ML estimates for possibly hypothetical materials (not simulated directly):

ML-G0W0 with spin-orbit coupling run on C₄H₈Cl₂O [I4₁/a, #88] finished: estimated electronic band gap = 8.63 eV
ML-HSE06 run on SrTm5MgS8 [Immm] (remark: 4f levels left out) finished: estimated electronic band gap = 0.00 eV
ML-HSE06 run on CeCsGeTe₃ [P2₁/m, #11] finished: estimated electronic band gap = 1.50 eV
ML-HSE06 run on Sr₃YHO₅ [C2/m, #12] finished: estimated electronic band gap = 5.33 eV
ML-HSE06 run on Mg₈Ni₁₅RuIn₈ intermetallic [F-43m, #216] finished: estimated electronic band gap = 0.00 eV
ML-G0W0 with spin-orbit coupling run on gallium aluminum telluride GaAl₃Te₆ [P-1, #2] finished: estimated electronic band gap = 2.08 eV
ML-HSE06 run on osmium gallium aluminum germanide Os₄Ga₂Al₂Ge₃ [C2, #5] finished: estimated electronic band gap = 1.16 eV
ML-HSE06 run on rubidium dysprosium oxide RbDyO₂ [P6₃/mmc, #194] (remark: 4f levels left out) finished: estimated electronic band gap = 5.08 eV